| Crystal | Symmetry | System | Theory | Remark | Result |
|---|---|---|---|---|---|
| NaInMo2O8 | P-1 | at 300 K | ML-DFT (r2SCAN) | - | lattice thermal conductivity without isotope scattering 1.33 W/m·K |
| Mg2SnGeP4 | I-4 | Ni on Mg's site | an ML model of the study of a defect (r²SCAN, against HSE06's band edges) | further charges may be stable | defect formation energy (DFE) with E_F at the center of the band gap, under defect-favoring growth conditions 1.50 eV |
| CdxMg1−xS (x = 0.25)–GaAs1−xPx (x = 0.1875) heterointerface on GaAs(001) | - | - | ML-HSE06+SOC | this method failed a lab check | conduction band offset (second layer relative to the first layer) -0.08 eV |
| HfCaSiO5 | No. 15 | (0 1 0) facet, from the bulk band edges | ML-DFT (r2SCAN) | - | valence band maximum below the vacuum level 7.50 eV |
| HfPtSi | Pnma | (210) surface | an ML model of the study of adsorption in HSE06 (starting from r²SCAN's structures) | - | E_ad of H using HSE06 -0.49 eV |
| Sn2ZnCaO6 | No. 15 | at 300 K | ML-DFT (r2SCAN) | - | lattice thermal conductivity without isotope scattering 3.3 W/m·K |
| vacancy-ordered double perovskite NbCs2Cl6 | - | - | ML-r²SCAN+rVV10 | - | valence-band hole effective mass 11.0 m0 |
| Pd5TiTe | No. 123 | - | ML-DFT (r2SCAN) | - | unscreened plasma frequency 2.80 eV |
| CuNd2SbSe5 | No. 62 | - | ML-r²SCAN+rVV10 | without LO-TO splitting | highest Γ-point phonon frequency 233 1/cm |
| Bi2TeSe2 | No. 62 | carriers: electrons | ML-HSE06 with spin-orbit coupling where it matters, over all directions | - | m_e* 0.30 m0 |
| Cr2TlSe4 | No. 227 | (1 0 0) facet | an ML model of the study of adsorption in HSE06+D4 (starting from r²SCAN's structures) | - | H adsorption energy (HSE06+D4) -0.16 eV |
| CaKNa | No. 189 | neutral Ca vacancy, Ca-rich | ML-r²SCAN+rVV10 | - | ΔE_f 0.59 eV |
| I4/mmm SnF4(001) on Fddd RuAl2(001) | - | - | ML-r²SCAN+rVV10 | this method failed a lab check | work of separation per unit area 1.50 J/m^2 |
| NiHf2O6 | P-1 | at 300 K | ML-r²SCAN+U | - | lattice thermal conductivity without isotope scattering 10.8 W/m·K |
| YNi/CdZnTe2(001) Schottky junction | - | - | ML-r²SCAN with HSE06 band edges | this method failed a lab check | Schottky barrier to the conduction band 0.32 eV |
| Ba4Be4Si19 | P-43n | - | ML-hybrid DFT (HSE06) | - | high-frequency dielectric constant 16.2 |
| InSc2P3 | Cmc21 | P on Sc's site | ML-r²SCAN with HSE06 band edges | further charges may be stable | (0/+1) level relative to the valence band maximum 0.75 eV |
| CuGeO3 | No. 148 | (10-14) facet | ML-r²SCAN+rVV10 | - | valence band maximum below the vacuum level 6.84 eV |
| Ti4W2Ge5 | Ibam | - | ML-DFT (r2SCAN) | - | unscreened plasma frequency 2.27 eV |
| GaAs/Al0.8125Ga0.1875As on InP(001) | - | - | ML-HSE06+SOC | this method failed a lab check | valence band offset (first layer relative to the second layer) 0.47 eV |
| YKO2 | No. 166 | - | ML-DFT (r2SCAN) | - | formation energy from the elements -3.03 eV atom⁻¹ |
| Co(0001)/rhombohedral perovskite-type LaAlO3(10−10) interface | - | - | ML-r²SCAN+rVV10 | this method failed a lab check | interface separation energy 1.17 J/m^2 |
| amorphous Sb8Ge13As5Se74 | - | - | ML-r²SCAN+D3 | a learned potential made the glass | estimated band gap E_g excluding band-tail states 1.60 eV |
| AgReO3 | Pccn | - | ML-DFT (r2SCAN) | - | formation energy from the elements -1.24 eV atom⁻¹ |
| ZnCuLiGeTe4 | No. 82 | Zn-on-Cu antisite defect | ML-r²SCAN+rVV10 with HSE06 band edges | further charges may be stable | (0/+1) level relative to the valence band maximum 0.77 eV |
| amorphous As49Ge5Se28Te18 | - | - | ML-r²SCAN+D3 | a learned potential made the glass | E_form 0.04 eV atom⁻¹ |
| Pt(111)/CsAgO(101) interface | - | - | ML-r²SCAN+rVV10 with HSE06 band edges | this method failed a lab check | Schottky barrier to the conduction band 1.41 eV |
| Cd3TiGe2O9 | No. 166 | (01-12) facet | ML-DFT (r2SCAN) | - | valence band maximum below the vacuum level 6.60 eV |
| La3Te3Se2O5 | No. 116 | - | ML-hybrid DFT (HSE06) | - | estimated electronic band gap 0.00 eV |
| Ru(0001) on Ti-ended CaTiO3(010) (orthorhombic perovskite structure) | - | - | ML-r²SCAN+rVV10 with HSE06 band edges | - | Schottky barrier to the conduction band 0.59 eV |
| IrCa3Mg | No. 65 | (0 1 0) facet | ML-DFT (r2SCAN) | - | electron work function 2.87 eV |
| Ba3Y(ScO3)3 | R-3 | - | ML-DFT (r2SCAN) | - | static ε_r 24.9 |